Read every value below as a machine-learned estimate of what the stated method would give, not as a calculation or measurement. Some random noise has been added.

This section concerns a substitutional Sn atom at the TiAl3 (D022)/Si(001) interface (remark: an idealized interface), whose segregation energy (best interface site versus semiconductor bulk, negative values favour pile-up) in ML-predicted r2SCAN is about -0.28 eV.
Note that the ML-predicted HSE06 pairing energy (isolated neutral defects minus neutral pair, positive if bound) for monolayer WS2 with the Cr adatom sitting right next to an adsorbed N atom is 4.2 eV.
In the ML-predicted r2SCAN description of a single Ni interstitial where CuAl meets Si(111) (remark: an idealized interface), the segregation energy per atom (most stable interface position minus a position inside the semiconductor) is -1.4 eV.
Going by ML-predicted r2SCAN, the work of separation (relaxed, with the impurity staying on whichever surface gives the lower energy) for In(101) on zircon-type HfSiO4(101) with 12.0 atoms/nm² of Cl between them (remark: not checked against measurements) should be about 0.20 J/m².
